These calculated values have been blurred a little, so none is exact

zinc-blende CdTe, Ag_{Cd} center | approximate HSE06 hybrid DFT | transition level above valence band (0/-1) 0.37 eV
tetragonal TiSrO₃ in I4/mcm, Al_{Ti}-Mg_{Ti} associate | approximate HSE06 hybrid DFT (remark: sensitive to the host's soft mode; the perfect host can distort, which the reference lacks) | transition level above valence band (-1/-3) 0.88 eV
β-Si₃N₄, O_{N}-Oᵢ associate | approximate HSE06 hybrid DFT (remark: the host may rearrange around O_N(0)) | binding energy (positive if they attract) (between neutral defects) 3.62 eV
MgO in Fm-3m, Sc_{Mg}-Sc_{Mg} associate | approximate HSE06 hybrid DFT | binding energy (positive if they attract) (Sc_Mg(0) + Sc_Mg(+1) → Sc_Mg–Sc_Mg(+1)) 0.27 eV
wurtzite GaN, Al_{Ga}-Li_{Ga} associate | approximate HSE06 hybrid DFT | transition level above valence band (+1/0) -0.15 eV
bixbyite In₂O₃, Sn_{In}-Oᵢ associate | approximate HSE06 hybrid DFT | transition level above valence band (+1/-1) 1.46 eV
4H-SiC in P63mc, vacancy of Si next to interstitial F | approximate HSE06 hybrid DFT (remark: v_Si–F_i can rearrange into a lower defect) | transition level above valence band (0/-1) 1.89 eV
Pt in Fm-3m, Mo migration by the vacancy mechanism, fcc, on Pt's site, paired with a vacancy of Pt | approximate r2SCAN meta-GGA | migration barrier (in all three dimensions) 2.69 eV
MoS2 in P63/mmc, H migration by the interstitial mechanism, bulk 2H, charge -1 | approximate r2SCAN meta-GGA | migration barrier (within the (0 0 1) plane) 0.03 eV
2H-WSe2 in P63/mmc, Mo on W's site next to N on Se's site | approximate HSE06 hybrid DFT | binding energy (positive if they attract) (Mo_W(0) + N_Se(0) → Mo_W–N_Se(0)) 0.28 eV
Ge-I, S_{Ge}-Fᵢ associate | approximate HSE06 hybrid DFT | binding energy (positive if they attract) (S_Ge(+2) + F_i(-1) → S_Ge–F_i(+1)) 1.41 eV
ZnGaInO₄ in P2/m, Ga_{Zn}-v_{O} associate, an ordered alloy | approximate HSE06 hybrid DFT | binding energy (positive if they attract) (between neutral defects) -0.21 eV
diamond cubic Si in Fd-3m, In_{Si}-Liᵢ associate | approximate HSE06 hybrid DFT | binding energy (positive if they attract) (In_Si(-1) + Li_i(+1) → In_Si–Li_i(0)) 0.76 eV
C in Fd-3m, vacancy of C next to interstitial H | approximate HSE06 hybrid DFT | binding energy (positive if they attract) (v_C(0) + H_i(+1) → v_C–H_i(+1)) 5.38 eV
rutile (TiO₂), Ga_{Ti}-Mg_{Ti} associate | approximate HSE06 hybrid DFT (remark: sensitive to the host's soft mode; Ga_Ti–Mg_Ti(0) may not be converged) | binding energy (positive if they attract) (between neutral defects) 0.14 eV
wurtzite AlN in P6₃mc, C_{N}-Y_{Al} associate | approximate HSE06 hybrid DFT (remark: C_N–Y_Al(+4) may not be converged) | transition level above valence band (+4/+3) 0.97 eV
monoclinic ZrO2 in P21/c, C on O's site next to Sc on Zr's site | approximate HSE06 hybrid DFT | binding energy (positive if they attract) (C_O(-2) + Sc_Zr(-1) → C_O–Sc_Zr(-3)) -0.58 eV
zinc-blende GaAs, interstitial Ar diffusion, neutral | approximate HSE06 hybrid DFT | migration barrier (in all three dimensions) 1.15 eV
β-Ga₂O₃, interstitial F diffusion, -1 charge state | approximate r2SCAN meta-GGA | migration barrier (along [0 1 0]) 0.35 eV
cubic CaF₂, Na_{Ca}-Fᵢ associate | approximate HSE06 hybrid DFT | binding energy (positive if they attract) (Na_Ca(0) + F_i(0) → Na_Ca–F_i(0)) 0.81 eV
monoclinic HfO₂, Sn_{Hf}-Ti_{Hf} associate | approximate HSE06 hybrid DFT | binding energy (positive if they attract) (Sn_Hf(0) + Ti_Hf(0) → Sn_Hf–Ti_Hf(0)) 0.33 eV
rutile GeO₂, F_{O}-Si_{Ge} associate | approximate HSE06 hybrid DFT | binding energy (positive if they attract) (between neutral defects) 0.5 eV
h-BN in P6₃/mmc, N_{B}-Hᵢ associate | approximate HSE06 hybrid DFT (remark: the host may rearrange around N_B–H_i(-1)) | transition level below conduction band (0/-1) 1.47 eV
zinc-blende InP in F-43m, C on P's site next to Cd on In's site | approximate HSE06 hybrid DFT (remark: C_P–Cd_In(+2) can rearrange into a lower defect; the host may rearrange around C_P–Cd_In(+2); C_P–Cd_In can rearrange into a lower defect) | binding energy (positive if they attract) (C_P(-1) + Cd_In(-1) + 4 h⁺ → C_P–Cd_In(+2)) 0.29 eV
alpha-quartz SiO₂ in P3₂21, S_{O} center | approximate HSE06 hybrid DFT (remark: at or just beyond a band edge in HSE06) | transition level above valence band (0/-1) 8.3 eV
ordered Hf₀.₅Zr₀.₅O₂ in Pc, Al_{Zr}-v_{O} associate, an ordered alloy | approximate HSE06 hybrid DFT | transition level above valence band (-1/-3) 5.76 eV
SnO2 in P42/mnm, F migration by the interstitial mechanism, rutile, charge -1 | approximate r2SCAN meta-GGA | migration barrier (along [0 0 1]) 0.22 eV
sinoite (Si₂N₂O), O_{N}-v_{N} associate | approximate HSE06 hybrid DFT (remark: v_N(0) can rearrange into a lower defect; v_N can rearrange into a lower defect) | binding energy (positive if they attract) (Fermi level at mid-gap) 1.98 eV
cuprite Cu₂O, interstitial Ga diffusion, +1 charge state | approximate HSE06 hybrid DFT | migration barrier (in all three dimensions) 0.86 eV
hexagonal La₂O₃ in P-3m1, Hf_{La}-Si_{La} associate | approximate HSE06 hybrid DFT (remark: the host may rearrange around Hf_La–Si_La(0); Hf_La–Si_La(-2) has rearranged away from the named sites; the host may rearrange around Hf_La–Si_La(-2)) | transition level above valence band (0/-2) 5.06 eV
Al2O3 in R-3c, Be migration by the interstitial mechanism, corundum, charge +2 | approximate HSE06 hybrid DFT | migration barrier (in all three dimensions) 1.14 eV